However they are worded, all statements below give machine-learned estimates of the named method's results, not calculations or measurements. Some random noise has been added.

Our estimated r2SCAN estimate of the minimum segregation energy (interface minus semiconductor interior, at the most favourable site) for an interstitial Al atom sitting between the BaGe₆ film and the Si(001) surface (remark: an idealized interface) is -3.2 eV.
The dopant segregation energy obtained with estimated r2SCAN for the P_Si substitutional defect at the interface of Hf₅Ga₃ on Si(001) (remark: an idealized interface) is -1.8 eV.
Turning to S at a site normally held by Si at the junction of Na and Si(110) (remark: an idealized interface), the estimated r2SCAN dopant segregation energy (best interface site relative to the semiconductor interior, negative if the interface is preferred) amounts to about -2.88 eV.
With estimated r2SCAN, the interfacial segregation energy for Se on the Si sublattice where Bi (arsenic type) meets Si(111) (remark: an idealized interface) is -1.7 eV.
Within estimated r2SCAN, the interface segregation energy (referenced to the dopant inside the semiconductor, negative if the best interface site attracts it) for substitutional B on the Ge site in the interfacial region of ZrNi₂Ga/Ge(110) (remark: an idealized interface) comes to -0.95 eV.
Within the estimated r2SCAN approximation, the interfacial segregation energy (energy at the preferred interface site, taking the semiconductor interior as zero) for an interface between Rh₂Ge and Si(001) containing a single Hf interstitial (remark: an idealized interface) takes the value -3.1 eV.
The estimated r2SCAN prediction for the segregation energy (dopant energy at the best interface site minus that inside the semiconductor) of Te on a host lattice site where ZrW₂ meets Si(001) (remark: an idealized interface) is about -1.8 eV.
The estimated r2SCAN functional places the interface segregation energy for a single Ti interstitial at the interface of TaN on Si(111) (remark: an idealized interface) at about -1.9 eV.
Note on one Se atom in place of a host Ge atom at the CaGe/Ge(001) interface (remark: an idealized interface): interface segregation energy with estimated r2SCAN is about -3.06 eV.
Applied to the B-on-Si substitution at the Si(111) face beneath a layer of Pt (remark: an idealized interface), estimated r2SCAN gives the minimum segregation energy (interface minus semiconductor interior, at the most favourable site) as about -0.37 eV.
Note that the estimated r2SCAN segregation energy (negative when the best interface site is more stable than a site inside the semiconductor) for Ga on a host lattice site at the junction of IrO₂ (rutile type) and Si(110) (remark: an idealized interface) is -0.8 eV.
As for an extra Na atom between lattice sites at the buried interface of VRh-covered Si(001) (remark: an idealized interface), the interfacial segregation energy (energy at the preferred interface site, taking the semiconductor interior as zero) with estimated r2SCAN comes out at -1.7 eV.
In this work, the minimum segregation energy (interface minus semiconductor interior, at the most favourable site) for Cl at an interstitial site at the interface of a-HfSiO₄ on Si(001) (remark: an idealized interface; a learned potential made the glass) at the estimated r2SCAN level is -4.5 eV.
The predicted segregation energy (minimum dopant energy over interface sites minus its energy within the semiconductor) for one C atom in place of a host Si atom located at the Si(111)/YGe (CrB type) boundary (remark: an idealized interface), using estimated r2SCAN, is -0.8 eV.
Modelling the Ti interstitial at the Lu/Si(110) interface (remark: an idealized interface) with estimated r2SCAN, one finds that the solute segregation energy (energy with the dopant at its preferred interface site less that with it in the semiconductor) is -1.6 eV.
In estimated r2SCAN, the dopant segregation energy (best interface site relative to the semiconductor interior, negative if the interface is preferred) associated with Se at a site normally held by Ge at the plane of contact between Pb (fcc) and Ge(001) (remark: an idealized interface) is about -2.9 eV.
If you need the interface segregation energy (lowest-energy interface site minus semiconductor bulk site) for an interstitial W atom at the interface that SiGe(001) forms with Yb (remark: an idealized interface), estimated r2SCAN gives -2.3 eV.
The estimated r2SCAN result for the segregation energy (energy change on moving the dopant from inside the semiconductor to its most stable interface site) of the Mn interstitial at the interface between a-La₂O₃ and Si(001) (remark: an idealized interface; a learned potential made the glass) is -0.13 eV.
